Estimates for ideal, clean interfaces

Task: estimate the surrogate r2SCAN+rVV10 result for a film of Pmmn Cu3Al (001) on I4/mmm Pt2Si (112).
Answer: work of separation 2.96 J/m²

Q: What does surrogate r2SCAN+rVV10 give for a film of Pm-3m Ni3Si (100) on I41/a SrZnF4 (001) (remark: this method failed a lab check: work of separation)?
A: The work of separation is 0.82 J/m².

Task: estimate the surrogate r2SCAN+rVV10 result for Fd-3m SrPd2(111) on Pnma LaGaO3(110) (remark: this method failed a lab check: work of separation).
Answer: work of separation 1.68 J/m²

Task: estimate the surrogate r2SCAN+rVV10 result for Fm-3m Pb(100) on Fm-3m KCl(110) (remark: this method failed a lab check: work of separation).
Answer: work of separation 0.26 J/m²

Q: What does surrogate r2SCAN+rVV10 give for a film of Pm-3m BaMoO3 (100) on R32 Ni3Se2 (01-12)?
A: The work of separation is 0.98 J/m².

Task: estimate the surrogate r2SCAN+rVV10 result for Fm-3m Au(111) on Imm2 SrSi6N8(110) (remark: this method failed a lab check: work of separation).
Answer: work of separation 2.02 J/m²

Task: estimate the surrogate r2SCAN+rVV10 result for I4/mmm Ca4Bi2O(001) on Pnma Sn2S3(001).
Answer: work of separation 0.55 J/m²

Q: What does surrogate r2SCAN+rVV10 give for a film of Fm-3m LiCl (100) on P4/nmm SnO (001)?
A: The work of separation is 0.21 J/m².